At the ML-r²SCAN with HSE06's shift level, amorphous Zr-Ge-O (cation ratio Zr:Ge = 80:20) (remark: a learned potential made the glass; this method failed a lab check) shows an estimated Tauc gap of 5.13 eV.
At the ML-r²SCAN with HSE06's shift level, amorphous Pb–Ge–As (47 at.% Pb, 31 at.% Ge and 22 at.% As) (remark: a learned potential made the glass; this method failed a lab check) shows an estimated Tauc gap of 0.65 eV.
According to ML-r²SCAN with HSE06's shift, amorphous Nb38La28Al21Bi13 oxide (remark: a learned potential made the glass; this method failed a lab check) has an estimated Tauc gap of 4.22 eV.
According to ML-r²SCAN with HSE06's shift, amorphous Al30Hf28Zr26Mg16 oxynitride with 28% N (remark: a learned potential made the glass; this method failed a lab check) has an estimated Tauc gap of 3.82 eV.